Output of a DFT surrogate for possibly hypothetical materials (not first-principles results):

* Hf-Au-Al compound Hf₂Au₈Al [#71]: ML-r2SCAN Debye temperature θ_D 194 K
* Mg-Al-Cu-Ga compound Mg₄AlCu₂Ga [#166]: ML-r2SCAN Debye temperature θ_D 383 K
* La₈Sc₃AlBi₄S₂₄ [#14]: ML-r2SCAN Debye temperature θ_D 289 K
* Fe₄OCl₁₁ [#5]: ML-r2SCAN+U Debye temperature θ_D 215 K